# ML estimates for possibly hypothetical materials (not simulated directly)

| Compound | Theory | Remark | Young's modulus [GPa] |
|---|---|---|---|
| non-crystalline tantalum-germanium-tellurium-selenium (30 at.% Ta, 27 at.% Ge, 23 at.% Te and 20 at.% Se) | ML-r²SCAN+rVV10 | a learned potential made the glass | 50.0 |
| non-crystalline germanium-phosphorus-tellurium-sulfur (8 at.% Ge, 12 at.% P, 24 at.% Te and 56 at.% S) | ML-r²SCAN+rVV10 | a learned potential made the glass | 15.3 |
| non-crystalline germanium-tellurium-selenium (66 at.% Ge, 25 at.% Te and 9 at.% Se) | ML-r²SCAN+rVV10 | a learned potential made the glass | 44.4 |
| non-crystalline Al-doped SnO2 (19 cation % Al) | ML-r²SCAN+rVV10 | a learned potential made the glass | 137 |